Machine-learning estimates, not calculations

compound & functional & remark & work of separation [J/m2] \\
\hline
tetragonal InGaP₂ (100) [zincblende (110)]/trigonal Si₃N₄ (10-10) junction & ML-predicted r²SCAN+rVV10 & - & 1.75 \\
bcc Nb (111)/rhombohedral RbTbSe₂ (10-11) junction & ML-predicted r²SCAN+rVV10 & this method failed a lab check: work of separation & 1.31 \\
fcc Pb (100)/orthorhombic YAlO₃ (100) junction & ML-predicted r²SCAN+rVV10 & this method failed a lab check: work of separation & 0.62 \\
P6/mmm NbAu2(10-11) on Pnnm CaCl2(100) & ML-predicted r²SCAN+rVV10 & this method failed a lab check: work of separation & 0.78 \\
P4/nmm Ta2Se(001) on I-42m Ag2ZnSnS4(001) & ML-predicted r²SCAN+rVV10 & this method failed a lab check: work of separation & 0.45 \\
skutterudite IrAs₃ (100)/tetragonal BaTiO₃ (100) junction & ML-predicted r²SCAN+rVV10 & - & 0.57 \\
Im-3m Cs(110) on P-3m1 MgCl2(0001) & ML-predicted r²SCAN+rVV10 & this method failed a lab check: work of separation & 0.3 \\
tetragonal BaHI (001)/orthorhombic Ba₂ZnAs₂ (010) junction & ML-predicted r²SCAN+rVV10 & - & 0.31 \\
P63/mmc Ti3AlC2(0001) on Pnma Pd3B(001) & ML-predicted r²SCAN+rVV10 & - & 4.32 \\
P6/mmm ScB2(10-11) on Fm-3m ZrB12(111) & ML-predicted r²SCAN+rVV10 & - & 4.28 \\
rhombohedral Zr₃O (0001)/rhombohedral Al₂O₃ (0001) junction & ML-predicted r²SCAN+rVV10 & this method failed a lab check: work of separation & 2.03 \\
Pbcn V2C(110) on Fm-3m Cs2TeCl6(110) & ML-predicted r²SCAN+rVV10 & this method failed a lab check: work of separation & 1.86 \\
P42/mnm RuO2(110) on I4/mcm Zr2Ni(110) & ML-predicted r²SCAN+rVV10 & - & 5.63 \\
rhombohedral PdCoO₂ (01-15)/rutile IrO₂ (101) junction & ML-predicted r²SCAN+rVV10 & - & 2.09 \\
rhombohedral Pd₂₀Te₇ (01-12)/B₂₇-TiB (101) junction & ML-predicted r²SCAN+rVV10 & - & 4.14 \\
hexagonal TiB₂ (0001)/PbFCl-type CaHBr (001) junction & ML-predicted r²SCAN+rVV10 & this method failed a lab check: work of separation & 0.6 \\
fcc Pd (111)/hexagonal PdTe (10-10) junction & ML-predicted r²SCAN+rVV10 & - & 2.27 \\
Ga (010) bonded to Pd-terminated PdCoO₂ (0001) & ML-predicted r²SCAN+rVV10 & this method has passed no lab check, and failed one on pairs that react & 4.11 \\
P63/mmc WSe2(0001) on Amm2 BaTiO3(100) & ML-predicted r²SCAN+rVV10 & - & 0.5 \\
perovskite KMgH₃ (100)/cubic KZnF₃ (100) junction & ML-predicted r²SCAN+rVV10 & - & 1.05 \\
hexagonal YB₂ (10-11)/Td-WTe₂ (001) junction & ML-predicted r²SCAN+rVV10 & - & 1.03 \\
α-MoGe₂ (001)/orthorhombic NiSi (011) junction & ML-predicted r²SCAN+rVV10 & - & 2.98 \\
Fm-3m Co2MnGe(110) on Pm-3m KTaO3(110) & ML-predicted r²SCAN+rVV10 & this method failed a lab check: work of separation & 1.45 \\
hexagonal PtSb (10-10)/cubic RbF (100) junction & ML-predicted r²SCAN+rVV10 & this method failed a lab check: work of separation & 0.23 \\